Machine-learning estimates, not calculations

When interstitial F adjacent to interstitial H in polar orthorhombic HfO2 [Pca2_1] is calculated with estimated hybrid DFT (HSE06), the binding energy (Fermi level at the host's own trapped hole's level, energy released on pairing) is -0.17 eV.
We ran ML-predicted hybrid DFT (HSE06) on S replacing C adjacent to interstitial Cl in 3C-SiC and found that its binding energy (S_C^{••} + Cl_i′ -> (S_C-Cl_i)^{•}, energy released on pairing) is 0.97 eV.
When Be on Al's site next to Be on Al's site in alpha-Al2O3 [R-3c] is calculated with ML-predicted hybrid DFT (HSE06), the binding energy (Be_Al′ + Be_Al^{×} -> (Be_Al-Be_Al)′, energy released on pairing) is 0.37 eV.
When F replacing O adjacent to interstitial Na in alpha-quartz SiO2 [P3_221] is calculated with ML-estimated hybrid DFT (HSE06) (remark: shallow levels aren't counted), the transition level (2+/0) above Ev is 3.79 eV.
We ran ML-hybrid DFT (HSE06) on Be migration by the interstitial mechanism in BN [F-43m] (zinc-blende, charge +2) and found that its migration barrier is 1.23 eV.
We ran estimated DFT (r2SCAN) on C diffusing interstitially in β-Ga2O3 (q=-2) and found that its migration barrier is 1.56 eV.
When diffusion of Zr-site Sc via Zr vacancies in tetragonal ZrO2 (q=-5) is calculated with estimated DFT (r2SCAN), the migration barrier is 2.91 eV.
We ran ML-estimated hybrid DFT (HSE06) on antisite O on the In sublattice adjacent to an O self-interstitial in bixbyite In2O3 and found that its binding energy (EF at midgap, energy released on pairing) is 1.52 eV.
When P replacing Ga adjacent to Sc replacing Ga in CuAu-I ordered In0.5Ga0.5As (an ordered alloy) is calculated with surrogate hybrid DFT (HSE06) (remark: shallow levels aren't counted), the donor level (+/0) above Ev is 0.49 eV.
When diffusion of As-site I via As vacancies in aluminum arsenide (AlAs) (q=+3) is calculated with ML-estimated hybrid DFT (HSE06), the migration barrier is 2.61 eV.
We ran ML-predicted hybrid DFT (HSE06) on Ba replacing Si adjacent to Y replacing Si in β-Si3N4 [P6_3/m] and found that its binding energy (EF at the VBM, energy released on pairing) is 1.19 eV.
We ran estimated hybrid DFT (HSE06) on Mn replacing Ga adjacent to interstitial Cl in gallium nitride (GaN) (remark: shallow levels aren't counted) and found that its acceptor level (0/−) above Ev is 2.7 eV.
When Y on Ga's site next to Zr on Ga's site in zinc-blende GaAs [F-43m] is calculated with estimated hybrid DFT (HSE06), the binding energy (EF at the VBM, energy released on pairing) is 0.02 eV.
We ran ML-hybrid DFT (HSE06) on As replacing Mg adjacent to Sc replacing Mg in magnesium oxide (MgO) and found that its binding energy (As_Mg^{••} + Sc_Mg^{•} -> (As_Mg-Sc_Mg)^{•••}, energy released on pairing) is -0.63 eV.
We ran estimated hybrid DFT (HSE06) on La on Al's site next to interstitial N in wurtzite AlN [P63mc] (remark: shallow levels aren't counted) and found that its triple donor level (3+/2+) above Ev is 0.5 eV.
We ran ML-predicted DFT (r2SCAN) on diffusion of Si-site Cr via Si vacancies in Si (q=0) and found that its migration barrier is 1.46 eV.